These calculated values have been blurred a little, so none is exact

{"formula": "monoclinic HfO2", "sg": "P21/c", "case": "single Lu atom replacing Hf with the Al-on-Hf substitution as its nearest neighbour", "xc": "approximate HSE06", "binding energy (positive if they attract) (Fermi level at the conduction band's bottom) [eV]": 0.16}